formula, symmetry, functional, 33 component of the elastic stiffness tensor in Voigt notation [GPa]
HfPtRuZn, Pmmm, ML-DFT (r2SCAN), 289
YLa5O9, P21/c, ML-DFT (r2SCAN), 185
Au₂RhSi, R3m, ML-r²SCAN+rVV10, 229
La4RhAg2, C2/m, ML-DFT (r2SCAN), 57
BaCa₂Pt₉, R3̄m, ML-DFT (r2SCAN), 259
Sr₃P₂Te₂S₄, R3̄m, ML-r²SCAN+rVV10, 39
Al₇Cu₂SbAu₂, Immm, ML-DFT (r2SCAN), 162
Cu4Ag2Sn3Hg3Te12, P-1, ML-r²SCAN+rVV10 and r²SCAN, 62
CuAg₄Au₄, I4/mmm, ML-DFT (r2SCAN), 149
Ca₃Zn₂Ni₁₆Bi₆, P6/mmm, ML-DFT (r2SCAN), 169
Sr₂AuPt₇Bi₃, I4̄m2, ML-DFT (r2SCAN), 168
Zn₂Fe₃N₃, P6₃/mmc, ML-DFT (r2SCAN), 251
YTa₄BiRu₆, I4/m, ML-DFT (r2SCAN), 295
Zr6NiMn2, P-62m, ML-DFT (r2SCAN), 135
BiLaSn₆, P4/mmm, ML-DFT (r2SCAN), 75
K₂SnAs₂, Ibam, ML-r²SCAN+rVV10, 55